Within ML-r²SCAN with HSE06 band edges, Cr3Ga on a SiGe(110) substrate (remark: this method failed a lab check) is found to have an electron barrier of 0.59 eV. ScPd2Ga on a β-Ga2O3(100) substrate was studied in ML-r²SCAN with HSE06 band edges (remark: this method failed a lab check), where its electron barrier equals 0.10 eV. Zr2Ag on AlGaN2(0001) was studied in ML-r²SCAN with HSE06 band edges (remark: this method failed a lab check), where its electron barrier equals 1.49 eV. Within ML-r²SCAN with HSE06 band edges, RuZn3 on a diamond(110) substrate (remark: this method failed a lab check) is found to have an electron barrier of 4.32 eV. Within ML-r²SCAN with HSE06 band edges, BaSi6 on a silicon(111) substrate, with interfacial C (remark: this method failed a lab check) is found to have an electron barrier of 0.66 eV. Within ML-r²SCAN with HSE06 band edges, NbCrN on 4H-SiC(000-1) (remark: this method failed a lab check) is found to have an electron barrier of 1.49 eV. Ti4P3 on an aluminum nitride (0001) substrate was studied in ML-r²SCAN with HSE06 band edges (remark: this method failed a lab check), where its electron barrier equals 2.34 eV. Within ML-r²SCAN with HSE06 band edges, Pd5In3 on a germanium(110) substrate (remark: this method failed a lab check) is found to have an electron barrier of 0.60 eV. palladium hydride on a zinc oxide (10-10) substrate was studied in ML-r²SCAN with HSE06 band edges (remark: this method failed a lab check), where its electron barrier equals 0.16 eV. HfNi2Si2 on AlGaN2(10-10) was studied in ML-r²SCAN with HSE06 band edges (remark: this method failed a lab check), where its electron barrier equals 1.29 eV. dimolybdenum carbide on a diamond(110) substrate was studied in ML-r²SCAN with HSE06 band edges (remark: this method failed a lab check), where its electron barrier equals 4.24 eV. WNi4 on GaN(10-10) was studied in ML-r²SCAN with HSE06 band edges (remark: this method failed a lab check), where its electron barrier equals 1.13 eV. CaBi2 on a diamond(111) substrate was studied in ML-r²SCAN with HSE06 band edges (remark: this method failed a lab check), where its electron barrier equals 4.02 eV. PdSn on 6H-SiC(000-1) was studied in ML-r²SCAN with HSE06 band edges (remark: this method failed a lab check), where its electron barrier equals 1.21 eV. Within ML-r²SCAN with HSE06 band edges, lanthanum dihydride on a zinc oxide (000-1) substrate (remark: this method failed a lab check) is found to have an electron barrier of 0.03 eV. Within ML-r²SCAN with HSE06 band edges, scandium antimonide on a c-BN(001) substrate (remark: this method failed a lab check) is found to have an electron barrier of 3.39 eV. WIr on a c-BN(001) substrate was studied in ML-r²SCAN with HSE06 band edges (remark: this method failed a lab check), where its electron barrier equals 3.55 eV. Nb2Se on a 6H-SiC(0001) substrate was studied in ML-r²SCAN with HSE06 band edges (remark: this method failed a lab check), where its electron barrier equals 0.55 eV. Within ML-r²SCAN with HSE06 band edges, Au3In on a H-terminated diamond(111) substrate (remark: this method failed a lab check) is found to have an electron barrier of 4.84 eV. Pb on AlGaN2(0001) was studied in ML-r²SCAN with HSE06 band edges (remark: this method failed a lab check), where its electron barrier equals 1.52 eV. VPt on a cadmium selenide (0001) substrate was studied in ML-r²SCAN with HSE06 band edges (remark: this method failed a lab check), where its electron barrier equals -0.27 eV. Ta3B4 on a cadmium telluride (001) substrate was studied in ML-r²SCAN with HSE06 band edges (remark: this method failed a lab check), where its electron barrier equals 0.46 eV. lanthanum monotelluride on an aluminum nitride (10-10) substrate was studied in ML-r²SCAN with HSE06 band edges (remark: this method failed a lab check), where its electron barrier equals 2.07 eV. CuZn on a diamond(110) substrate was studied in ML-r²SCAN with HSE06 band edges (remark: this method failed a lab check), where its electron barrier equals 4.20 eV. Pt2Sn3 on Ge(111) was studied in ML-r²SCAN with HSE06 band edges (remark: this method failed a lab check), where its electron barrier equals 0.71 eV. YRh5 on SiGe(110) was studied in ML-r²SCAN with HSE06 band edges (remark: this method failed a lab check), where its electron barrier equals 0.75 eV. hafnium diboride on a F-terminated diamond(110) substrate was studied in ML-r²SCAN with HSE06 band edges (remark: this method failed a lab check), where its electron barrier equals 1.10 eV. Within ML-r²SCAN with HSE06 band edges, ScB12 on Si(001) (remark: this method failed a lab check) is found to have an electron barrier of 0.33 eV. palladium antimonide on a diamond(111) substrate was studied in ML-r²SCAN with HSE06 band edges (remark: this method failed a lab check), where its electron barrier equals 4.12 eV. Rh2Si on a 3C-SiC(001) substrate was studied in ML-r²SCAN with HSE06 band edges (remark: this method failed a lab check), where its electron barrier equals 0.71 eV. Within ML-r²SCAN with HSE06 band edges, NbAu2 on a SiGe(001) substrate (remark: this method failed a lab check) is found to have an electron barrier of 0.68 eV. VCoSi on 6H-SiC(0001) was studied in ML-r²SCAN with HSE06 band edges (remark: this method failed a lab check), where its electron barrier equals 0.93 eV.